ML estimates for known or invented materials:

formula & space group & case & theory & remark & result \\
\hline
I3 Rb2 Tl1 & P-31c, no. 163 & - & ML-r2SCAN+rVV10 & - & effective mass of electrons 0.61 m_0 \\
amorphous Si35B7.7O8.6N48.7 & - & - & ML-r2SCAN & a learned potential made the glass & static k value 7.6 \\
Co16 La2 Ti1(11-20) slab & R3m, no. 160 & - & ML-r2SCAN & - & electron work function 3.70 eV \\
InAs0.8125P0.1875/Hg0.0625Cd0.9375S on InAs(110) & - & - & ML-HSE06 + spin-orbit coupling & this method failed a lab check & conduction band lineup (Hg0.0625Cd0.9375S measured from InAs0.8125P0.1875) 0.15 eV \\
Ag1 Cu2 Sb3 Se2 Te4 & C2, no. 5 & - & ML-r2SCAN and r2SCAN+rVV10 & - & low-frequency dielectric constant 45.9 \\
amorphous gallium-selenium-sulfur (32 at.% Ga, 63 at.% Se and 5 at.% S) & - & - & ML-r2SCAN with HSE06's shift & a learned potential made the glass; this method failed a lab check & predicted Tauc band gap 1.55 eV \\
Pd3Pt on top of HfO2 & - & - & ML-r2SCAN & a learned potential made the glass; this method failed a lab check & EWF 4.94 eV \\
GeTcO3 & R-3 & F on O's site & ML-r2SCAN with HSE06 band edges & further charges may be stable & donor level (1+/0) above Ev 1.24 eV \\
Li1 N4 Sn2 Zr2(111) slab & Cm, no. 8 & - & ML-r2SCAN & - & electron work function 3.67 eV \\
Ca1 Mg3 Pd3 Y2 & Amm2, no. 38 & - & ML-r2SCAN & - & plasma frequency 3.65 eV \\
Tl2OsO5 & P-1 & - & ML-r2SCAN & - & mh 3.6 m_0 \\
tetrabromostannane (SnBr4) & I4/mmm, no. 139 & (001) surface plane, from the bulk band edges & ML-HSE06 & - & valence band maximum below the vacuum level 7.91 eV \\